Learned estimates of DFT results for materials that may not exist (not first-principles results):

Compound & Space group & Method & Result \\
\hline
Ta$_{2}$Ti$_{6}$B$_{4}$Te$_{6}$Mo$_{7}$ & Cmcm, orthorhombic & ML-r²SCAN & 700–1350 nm absorption cross section per volume of a sphere in water in the small-particle limit 4.40 μm²/μm³ \\
BaPuO$_{4}$ & C2/m, monoclinic & ML-r²SCAN & stiffness matrix element C$_{66}$ 33.6 GPa \\